| Crystal | Symmetry | System | Theory | Remark | Result |
|---|---|---|---|---|---|
| cubic K6Mg2VFe2Br16 | Fm-3m, No. 225 | - | ML-r2SCAN+U+rVV10 | - | effective mass of electrons 4.8 m₀ |
| rhombohedral silicon oxide phosphate | R-3, No. 148 | aluminum dopant on a silicon site | ML-r2SCAN with HSE06 band edges | further charges may be stable | (0/1-) acceptor level above the valence band 1.73 eV |